Machine-learning estimates, not calculations

A Cu-on-Si substitution paired with a Be-on-C substitution in 4H-SiC [P6₃mc, no. 186] was studied in ML-estimated HSE06 (remark: shallow levels aren't counted), where its transition level above valence band (+2/+1) equals 0.12 eV. Within ML-estimated HSE06, a Cr interstitial paired with a C-on-O substitution in monoclinic HfO₂ [P2₁/c, no. 14] (remark: shallow levels aren't counted) is found to have a transition level above valence band (0/-1) of 3.78 eV. Ag on Si's site next to interstitial Li in diamond cubic Si [Fd-3m] was studied in ML-HSE06 (remark: shallow levels aren't counted), where its transition level above valence band (0/-1) equals 0.77 eV.